RbTaV2O8 (P2/c), V vacancy, in the growth that favours it most
functional: ML-r2SCAN with HSE06 band edges
remark: further charges may be stable
energy of defect formation with the Fermi level at the gap centre: 5.37 eV

SrPd5Au7 (Imm2, #44)
functional: ML-r²SCAN
E_form: -0.28 eV atom⁻¹

La0.5Bi0.5Sc0.25Lu0.75O3/AgSbO3 interface on a (001) SrTi0.75Ge0.25O3 substrate
functional: an ML model of a dielectric-dependent hybrid + spin-orbit coupling
remark: this method failed a lab check
valence band discontinuity ΔEv (positive if higher in the first layer): 0.50 eV

P63/m Nb3Se4(10-10) on Fm-3m PbS(111)
functional: ML-r2SCAN+rVV10
remark: this method failed a lab check
separation work: 1.08 J/m²

orthorhombic Ir3Si4(100)/tetragonal SnF4(001) interface
functional: ML-r2SCAN+rVV10
remark: this method failed a lab check
separation work: 1.26 J/m²

CaTi4Nb6Sn4C8 (P2/m, #10)
functional: ML-r²SCAN
E_form: -0.68 eV atom⁻¹

NiGa2HfS6 (P1, #1)
functional: ML-r²SCAN
isotropic average of the lattice thermal conductivity tensor at 300 K without isotopic disorder (phonon Boltzmann equation, r2SCAN meta-GGA): 4.1 W/mK

amorphous SiO2/HfO2 with an oxide layer of Y, at 3.6×10¹⁴ cations/cm²
functional: ML-r²SCAN
remark: a learned potential made the glass; this method failed a lab check; the HfO2 is largely crystalline
ΔVt: -0.389 V

Zn2Y (BaZnFe6O11), (0001) surface plane
functional: ML-r2SCAN+U
surface energy: 1.10 J/m²

CuH19C13SN6 (Cmc2_1, #36)
functional: ML-r2SCAN+rVV10
effective mass (holes): 7.5 mₑ

orthorhombic RuAl2(001) contacted by TiSi2(111) [Fddd]
functional: ML-r2SCAN+rVV10 with HSE06 band edges
remark: this method failed a lab check
barrier height ΦBn: 0.64 eV

SiSeS (P2_1/c, #14), H_i
functional: an ML model of the study of a defect (r2SCAN+rVV10, against HSE06's band edges)
remark: further charges may be stable
defect formation energy (DFE) with EF at the center of the band gap, under defect-favoring growth conditions: 1.84 eV

AlAs0.875P0.125/In0.0625Al0.875Ga0.0625As interface on a (001) InP substrate
functional: ML-HSE06 + spin-orbit coupling
remark: this method failed a lab check
valence band discontinuity ΔEv (positive if higher in the first layer): -0.08 eV

PtZn(BO3)2 (R-3)
functional: ML-r2SCAN+U
bulk elastic modulus: 184 GPa

Ag3IrF8 (C2, #5)
functional: ML-r²SCAN
estimated band gap: 0.05 eV

Pd(111)/HfO2(110) (polar orthorhombic hafnia type) stack
functional: ML-r2SCAN+rVV10 with HSE06 band edges
barrier height ΦBn: 3.47 eV

YRh5/6H-SiC(0001) metal-semiconductor junction
functional: ML-r2SCAN with HSE06 band edges
remark: this method failed a lab check
barrier height ΦBn: 1.12 eV

Ti3Sb/Si(100) metal-semiconductor junction, with segregated Ag
functional: ML-r2SCAN with HSE06 band edges
remark: this method failed a lab check
barrier height ΦBn: 0.32 eV

Sr3TbAl8 (R3m, #160)
functional: ML-r2SCAN+rVV10
bulk elastic modulus: 61 GPa

C10H12IN5O3 (P2_1, #4)
functional: ML-r2SCAN+rVV10
average electron effective mass: 8.6 mₑ

Y4MnCo3Ge4 (P-6m2, #187)
functional: ML-r²SCAN
intrinsic resistivity at 300 K: 96 μΩ-cm

PoGe2O6 (101) (P2_1/c, #14)
functional: ML-r²SCAN
E_vac − E_VBM: 7.09 eV

ZnPb2BrClO2 (P-1)
functional: ML-r2SCAN+U
remark: without LO-TO splitting
highest Γ-point phonon frequency: 559 1/cm

crystalline Ta3HfN4 deposited on Al2O3
functional: ML-r²SCAN
remark: a learned potential made the glass
rigid work of separation: 1.04 J/m²

MnInAl2 (I4/mcm, #140)
functional: ML-r²SCAN
E_form: -0.04 eV atom⁻¹

BaMg3Se4 (Cmmm, #65), 300 K
functional: ML-r2SCAN+rVV10
kL (no isotope scattering): 1.49 W/mK

ScV2Sn4 (I4/mmm)
functional: ML-r²SCAN
E_form: -0.20 eV atom⁻¹

GaAs0.3125Sb0.6875/InAs0.3125P0.6875 interface on a (001) In0.25Al0.75As substrate
functional: ML-HSE06 + spin-orbit coupling
remark: this method failed a lab check
conduction band discontinuity ΔEc (positive if higher in the second layer): -0.50 eV

TlPbTa3O7(TeO3)F2 (P2_12_12_1, #19)
functional: ML-HSE
estimated band gap: 4.53 eV

Mg6PtBi2 (P-62m, #189)
functional: ML-r²SCAN
E_form: -0.38 eV atom⁻¹

AlPaVO6 (P312, #149)
functional: ML-r²SCAN
E_form: -3.24 eV atom⁻¹

a-La–Si–Y–O–N (22.1 at.% La, 13.9 at.% Si, 4.9 at.% Y, 40.8 at.% O and 18.3 at.% N)
functional: ML-r²SCAN
remark: a learned potential made the glass
formation energy: -2.80 eV atom⁻¹